Machine-learning estimates, not calculations

Rb2PtS2(011)/SrMg2N2(10-11) interface | ML-r²SCAN+rVV10 | work of separation: 0.48 J/m²